| crystal | symmetry | functional | result |
|---|---|---|---|
| Th2Cu2Tl | Cmmm, #65 | ML-r2SCAN | plasma frequency 3.74 eV |
| Ho5NiPb3 | P6_3/mcm, #193 | ML-r2SCAN | plasma frequency 2.21 eV |
| Mg6In2GaSiGe2 | P2_1/m, #11 | ML-r2SCAN | plasma frequency 4.28 eV |
| Pt3GaSi2 | P2_1/m, #11 | ML-r2SCAN | plasma frequency 4.24 eV |
| Ca10La5Ag3Pd6 | Pna2_1, #33 | ML-r2SCAN | plasma frequency 1.57 eV |
| Zr3Zn2Ga4 | C2/m, #12 | ML-r2SCAN | plasma frequency 3.30 eV |
| Mg3Rh4Ni | R-3m, #166 | ML-r2SCAN | plasma frequency 4.96 eV |
| LaSc5Ti6Rh2 | Pmm2, #25 | ML-r2SCAN | plasma frequency 1.85 eV |
| AlPdSi | P2_1/c, #14 | ML-r2SCAN | plasma frequency 4.16 eV |
| FeNiPd | I4mm, #107 | ML-r2SCAN | plasma frequency 6.60 eV |
| Ag8Pd3Zn | P4/mmm, #123 | ML-r2SCAN | plasma frequency 6.84 eV |
| Nb8W5Ir3 | Pmmm, #47 | ML-r2SCAN | plasma frequency 4.26 eV |
| AgB | I4mm, #107 | ML-r²SCAN, from the Fermi surface | average plasma frequency ω_p 4.75 eV |
| La2MnAgC | P4/mmm | ML-r2SCAN | plasma frequency 2.98 eV |
| IrPt4Au5 | P4/mmm, #123 | ML-r2SCAN | plasma frequency 5.84 eV |
| Y6Bi2As3Te | C2/m | ML-r²SCAN+rVV10 | plasma frequency 2.99 eV |
| Y2TmGe2Ru2Pt4 | P-1, #2 | ML-r2SCAN | plasma frequency 2.66 eV |
| Sc6AlGa16Ir4Pt3Au2 | Cmmm, #65 | ML-r2SCAN | plasma frequency 3.59 eV |
| SrCaZr4Pd4 | Pm-3m, #221 | ML-r2SCAN | plasma frequency 3.73 eV |
| HfPdSi4 | Cmmm | ML-r2SCAN | plasma frequency 4.03 eV |
| Y4Co17B3 | Cmmm, #65 | ML-r2SCAN | plasma frequency 2.60 eV |
| CaNiRhP2 | I-4m2, #119 | ML-r2SCAN | plasma frequency 3.91 eV |
| LaPd6Bi | P4/mmm, #123 | ML-r2SCAN | plasma frequency 3.16 eV |
| Li5Al3 | I4/mmm, #139 | ML-r2SCAN | intraband plasma energy at the r2SCAN level 5.35 eV |